compound, symmetry, system, theory, remark, result
Ga2PSb, I-42d, at 300 K, ML-r2SCAN+rVV10, -, isotopically pure κ_ph 26.9 W/m-K
BeSrF4, Cmcm, -, ML-r²SCAN, without LO-TO splitting, ω_max(Γ) 907 cm-1
"amorphous tellurium germanium oxynitride (Ge/(Te+Ge) = 0.13, N/(N+O) = 0.32)", -, -, ML-r2SCAN+rVV10, a learned potential made the glass, Young's modulus (Y) 47.7 GPa
"Al0.4375Ga0.5625P0.6875Sb0.3125/AlAs heterojunction, coherently strained to (001)-oriented In0.875Al0.125P", -, -, ML-HSE06+SOC, this method failed a lab check, ΔE_c (AlAs relative to Al0.4375Ga0.5625P0.6875Sb0.3125) -0.02 eV
Mn2Si(100) slab, I4/mcm, -, ML-r²SCAN, -, work function φ 4.10 eV
Mn2C, P-31m, -, ML-r²SCAN, -, predicted electronic band gap 0.00 eV
CdLaLiTeO6, R3, "vacant lanthanum site (Va_{La}), in the growth that favours it most", ML-r2SCAN with HSE06 band edges, further charges may be stable, formation energy ΔE_f with the Fermi level at the center of the bandgap 3.07 eV
In2CdCu2Se5, Cm, "copper interstitial migration, path: the easiest", ML-r2SCAN on a learned potential's paths, -, activation energy for migration 0.17 eV
C14H12CdN4O5S2, C2/c, -, ML-r2SCAN+rVV10, -, electron effective mass 7.7 m_e
Hg3Hf5, I4/mcm, -, ML-r²SCAN, -, unscreened plasma frequency 2.40 eV
"GaSb/Cd0.5Mg0.5S0.5Se0.5 heterojunction, coherently strained to (110)-oriented GaSb", -, -, ML-HSE06+SOC, this method failed a lab check, ΔE_v (GaSb relative to Cd0.5Mg0.5S0.5Se0.5) 2.05 eV
BaFSi2P3, P21/m, -, ML-r²SCAN, -, high-frequency dielectric constant 6.87